In place of calculations or measurements, all entries below give a machine-learned model's estimate of what the named method would yield. Some random noise has been added.

The ML-estimated r²SCAN data give the interface segregation energy (lowest-energy interface site minus semiconductor bulk site) for substitutional arsenic at the interface of NbGe2 (CrSi2 type) on Si(100) (remark: an idealized interface) as -0.69 eV.
Applied to an interface between HfSi and SiGe(100) containing molybdenum at an interstitial site (remark: an idealized interface), ML-estimated r²SCAN gives the segregation energy (best interface site versus semiconductor bulk, negative values favour pile-up) as -2.6 eV.
Evaluating the interfacial segregation energy (energy at the preferred interface site, taking the semiconductor interior as zero) for the Bi_Si substitutional defect sitting between the Mo2C film and the SiGe(100) surface (remark: an idealized interface) with ML-estimated r²SCAN gives -0.9 eV.
Within ML-estimated r²SCAN, the interfacial segregation energy (energy at the preferred interface site, taking the semiconductor interior as zero) for the indium-on-Si substitution sitting between the Zr film and the Si(111) surface (remark: an idealized interface) comes to -1.21 eV.
In ML-estimated r²SCAN, the dopant segregation energy (positive if the dopant prefers the semiconductor interior to every interface site) associated with an interstitial carbon atom where Pd (fcc) meets Si(100) (remark: an idealized interface) is -2.61 eV.
Modelling substitutional sulfur on the Si site at the plane of contact between Nb (bcc) and Si(100) (remark: an idealized interface) with ML-estimated r²SCAN, one finds that the interface segregation energy (referenced to the dopant inside the semiconductor, negative if the best interface site attracts it) is -2.1 eV.
Result for an interface between Sr5Si3 and SiGe(100) containing a single magnesium atom replacing Si (remark: an idealized interface), ML-estimated r²SCAN level, segregation energy per dopant atom: -1.4 eV.
This section concerns a single zinc atom replacing Si where a-SiO1.22N0.52 meets SiGe(100) (remark: an idealized interface; a learned potential made the glass), whose solute segregation energy (energy with the dopant at its preferred interface site less that with it in the semiconductor) in ML-estimated r²SCAN is -0.4 eV.
The ML-estimated r²SCAN result for the minimum segregation energy (interface minus semiconductor interior, at the most favourable site) of the Ir2Si/Si(111) interface with the boron-on-Si substitution (remark: an idealized interface) is -0.8 eV.
Here the segregation energy per atom (most stable interface position minus a position inside the semiconductor) for one antimony atom in place of a host Ge atom placed at the Ni2Si (Co2Si type)-on-Ge(111) interface (remark: an idealized interface) is given by ML-estimated r²SCAN as -1.07 eV.
ML-estimated r²SCAN puts the dopant segregation energy (positive if the dopant prefers the semiconductor interior to every interface site) for NiGe on SiGe(100) with a single boron interstitial at the interface (remark: an idealized interface) at -3.30 eV.
The solute segregation energy (energy with the dopant at its preferred interface site less that with it in the semiconductor) for the copper interstitial at the V3Si (A15)/Si(110) interface (remark: an idealized interface), according to ML-estimated r²SCAN, is -1.6 eV.
Using ML-estimated r²SCAN, we find that the dopant segregation energy (best interface site relative to the semiconductor interior, negative if the interface is preferred) for an extra zirconium atom between lattice sites at the interface between Lu3Si5 and Si(111) (remark: an idealized interface) is about -0.6 eV.
In this work, the segregation energy (final minus initial energy as the dopant leaves the semiconductor interior for the best interface site) for an interstitial aluminum atom at the interface that Ge(100) forms with PtGe2 (remark: an idealized interface) at the ML-estimated r²SCAN level is about -3.4 eV.
For the Ge_Si substitutional defect where Pd5B2 (relaxed from COD 1525620) meets Si(111) (remark: an idealized interface), the ML-estimated r²SCAN interfacial segregation energy is about -0.7 eV.
Going by ML-estimated r²SCAN, the segregation energy (best interface site versus semiconductor bulk, negative values favour pile-up) for one palladium atom in an interstitial position at the boundary between Ge(100) and a film of VRh3 (remark: an idealized interface) should be -1.93 eV.
